| Crystal | Space group | System | Theory | Remark | Result |
|---|---|---|---|---|---|
| P63/mmc SrIn2P2(10-10) on Pca21 HfO2(110) | - | - | ML-r²SCAN+rVV10 | this method failed a lab check | interfacial work of separation 0.93 J m⁻² |
| (BrO$_{2}$)Sc$_{4}$Ge$_{4}$OF$_{27}$ | P1 | - | ML-r²SCAN+rVV10 | - | G 25.6 GPa |
| GaVO4 | Cmcm | - | ML-r²SCAN, quasi-harmonic to first order | - | average linear CTE at room temperature (r2SCAN) 7.3 ×10⁻⁶ K⁻¹ |
| MoN$_{2}$ | P6$_{4}$22 | - | ML-r2SCAN meta-GGA | without LO-TO splitting | highest Γ-point phonon frequency 1187 cm-1 |
| Si0.125Ge0.875/Si0.15625Ge0.84375 on Si(001) | - | - | ML-HSE06 + SOC | this method failed a lab check | conduction band offset (Si$_{0.15625}$Ge$_{0.84375}$ relative to Si$_{0.125}$Ge$_{0.875}$) -0.01 eV |
| spinel TiFe$_{2}$O$_{4}$ | Fd$\bar{3}$m | $\mathrm{Va_{O}}$[0] defect, O-rich chemical potentials | ML-r²SCAN+U | - | energy of formation 5.81 eV |
| SrAgYSe$_{3}$ | P2$_{1}$/m | - | ML-r²SCAN+rVV10 | - | G 24.9 GPa |
| Na$_{4}$Ca$_{6}$Hf$_{3}$Mg$_{4}$N$_{12}$ | Pmn2$_{1}$ | $\mathrm{Va_{N}}$[0] defect, N-rich chemical potentials | ML-r2SCAN meta-GGA | - | energy of formation 3.46 eV |